Calculated results with some random noise added

Compound & Space group & System & Theory & Result \\
\hline
GaN & P63mc & P in interstitial configuration [+3], wurtzite & approximate HSE06 & migration enthalpy (within the (0 0 1) plane) 1.35 eV \\
BeO & P63mc & vacancy-mediated Cd_Be (V_Be partner) carrying total charge -2, wurtzite & approximate r2SCAN & activation energy for migration (within the (0 0 1) plane) 1.97 eV \\